Approximate values from a learned model for real and hypothetical materials (not first-principles results):

Calculations on BeSiN2(010) on Sr2Ta2O7(010) with ML-r²SCAN+rVV10 with HSE06 band edges yield a valence band lineup (BeSiN2 measured from Sr2Ta2O7) of 1.94 eV.